Estimated by a model fitted to DFT

1. 3C-SiC (space group F-43m), S on C's site next to interstitial Na: estimated HSE06 binding energy (positive if they attract) (between neutral defects) -0.4 eV
2. monoclinic HfO₂, Cu-Hf pair (Cuᵢ–Hfᵢ): ML-HSE06 binding energy (positive if they attract) (between neutral defects) 1.53 eV